Estimated by a model fitted to DFT

[ML-estimated r2SCAN+rVV10] I-4 Ni3P(101) on I4/mmm TaNi2(110): work of interfacial separation = 4.18 J/m2